Q: What does ML-DFT-r2SCAN give for Pd8Ag2Sn [C2/m, no. 12]?
A: The ωp is 4.1 eV.

Q: What does ML-DFT-r2SCAN give for C15RuS32 [P1, no. 1]?
A: The G is 7 GPa.